Estimates for ideal, clean interfaces

- I4/mmm In(101) on Pm-3m Ti3AlC(100): ML-r2SCAN+rVV10 interfacial work of separation 2.21 J m⁻²
- TbMg(110)/TiIr3(111): ML-r2SCAN+rVV10 interfacial work of separation 3.63 J m⁻²